Surrogate-model predictions

ML-r2SCAN+rVV10 predicts that the (13-3) surface of Be3O2Se (space group Cc) has a surface energy of 0.96 J/m². ML-DFT (r2SCAN) predicts that a (010)-oriented surface of calcium rhenium nitride (CaReN3) (space group #15) has a surface energy of 0.70 J/m². ML-r2SCAN+rVV10 gives a (101)-oriented surface of ordered Hf0.25Ti0.75O2 (space group #21) a surface energy of 1.06 J/m². ML-DFT (r2SCAN) predicts that a (001)-oriented surface of intermetallic Pd2AuAl (space group #123) has a surface energy of 1.34 J/m². ML-DFT (r2SCAN) gives a (010)-oriented surface of tin titanium oxide (SnTiO4) (space group #13) a surface energy of 1.25 J/m². ML-DFT (r2SCAN) gives a (113)-oriented surface of intermetallic Mg2Rh7Au (space group #123) a surface energy of 1.76 J/m². ML-DFT (r2SCAN) predicts that a (3-1-21)-oriented surface of titanium tantalum oxide (TiTa3O6) (space group #148) has a surface energy of 1.21 J/m². ML-DFT (r2SCAN) predicts that the (111) surface of FeSc2Si (space group P4/mmm) has a surface energy of 1.36 J/m². ML-r2SCAN+rVV10 gives the (0001) surface of Ti3TeSe5 (space group P-3) a surface energy of 0.15 J/m². ML-r2SCAN+rVV10 gives the (114) surface of HCu2PS4 (space group I-42m) a surface energy of 0.47 J/m². ML-r2SCAN+U gives the (1-10) surface of BaTeS2O8 (space group P1) a surface energy of 0.35 J/m². ML-r2SCAN+rVV10 predicts that a (10-1)-oriented surface of Fe1 S1 Se1 (space group #10) has a surface energy of 1.13 J/m². ML-r2SCAN+rVV10 predicts that a (10-10)-oriented surface of Ag1 La3 Se7 Si1 (space group #173) has a surface energy of 0.71 J/m². ML-DFT (r2SCAN) gives a (310)-oriented surface of yttrium magnesium zirconium nitride (Y2MgZr3N6) (space group #12) a surface energy of 1.34 J/m². ML-r2SCAN+rVV10 predicts that a (211)-oriented surface of intermetallic PaScRu2 (space group #225) has a surface energy of 1.95 J/m². ML-DFT (r2SCAN) gives a (0001)-oriented surface of intermetallic Nb2W3Mo4 (space group #164) a surface energy of 3.41 J/m². ML-DFT (r2SCAN) predicts that a (101)-oriented surface of As8 Co13 Ge8 (space group #119) has a surface energy of 1.35 J/m². ML-DFT (r2SCAN) gives the (100) surface of Ir8Si (space group I4/mmm) a surface energy of 2.68 J/m². ML-r2SCAN+rVV10 gives a (015)-oriented surface of Ag4 As1 S6 Sb1 (space group #62) a surface energy of 0.41 J/m². ML-DFT (r2SCAN) predicts that a (100)-oriented surface of intermetallic RbPdGa3 (space group #107) has a surface energy of 0.54 J/m². ML-DFT (r2SCAN) gives a (011)-oriented surface of Er1 S2 Te1 Y2 (space group #1) a surface energy of 0.77 J/m². ML-DFT (r2SCAN) predicts that a (10-2)-oriented surface of silver tin bromide (AgSnBr3) (space group #11) has a surface energy of 0.09 J/m². ML-r2SCAN+rVV10 predicts that a (311)-oriented surface of potassium lithium tantalum selenide (K2LiTaSe4) (space group #70) has a surface energy of 0.27 J/m². ML-DFT (r2SCAN) predicts that a (411)-oriented surface of tungsten germanide (W4Ge3) (space group #220) has a surface energy of 1.43 J/m².